orthorhombic Sc₂Se₃SiTe₆(112) slab in Immm, No. 71 | ML-r2SCAN+rVV10 | surface energy: 0.27 J/m2
monoclinic Al₅Co₂Mn₂₄Ni₃(100) slab in C2/m, No. 12 | ML-r²SCAN | surface energy: 1.87 J/m2